Compound & Space group & Case & Theory & Valence band maximum below the vacuum level [eV] \\
\hline
SnFe2F6 (tin iron fluoride) & P42/mnm & (201) surface plane & ML-r2SCAN+U & 4.99 \\